Estimates, from a fitted model

Columns: ML-estimated formation enthalpy [eV/atom]; ML-estimated thermal conductivity [W/(m K)]
V0.1365Ir0.7735Se2 is -0.45 2.77
CoCu is 0.07 106
Sc(NO3)3 is -0.94 2.36
Mg0.2243Mn0.0747Ru2.666O4 is -1.21 7.1
Fe4Hg3Se3O18 is -1.05 2.64
TlBiSe is -0.26 0.61
NI is 0.57 2.59
S2MgSn is -1.05 1.77
AuBiBr9Rb3 is -1.17 0.264
Pr2S2O is -2.96 2.09
NbPt is -0.62 45.8
Ag12S13Sb4 is -0.21 0.322
Na5GaSe4 is -1.17 1.32
K5Co3SnSb3As3 is -0.42 1.29
KZrGaBr4Cl4 is -1.68 0.63
YAl0.47Ni4.53 is -0.40 22.0